compound; symmetry; functional; remark; result
GaNiSr; No. 129; ML-r²SCAN; probably metallic, and in good metals electrons carry most of the heat; minimum lattice thermal conductivity 0.479 W/(m K)
PbPd3; No. 221; ML-r²SCAN; -; Debye temperature 255 K